Calculated results with some random noise added

compound & space group & system & functional & remark & result \\
\hline
polar orthorhombic HfO2 & - & N substituting for O & approximate HSE06 & - & position of the +1/0 level above the VBM 1.84 eV \\
θ-Al2O3 & - & Hf on Al's site next to interstitial H & approximate HSE06 & - & binding energy (positive if they attract) (Hf_Al(-1) + H_i(-1) → Hf_Al–H_i(-2)) 0.21 eV \\
wurtzite GaN & P63mc & Be replacing a Ga atom next to interstitial F & approximate HSE06 & Be_Ga–F_i can rearrange into a lower defect; F_i can rearrange into a lower defect & neutral complex dissociation energy 2.21 eV \\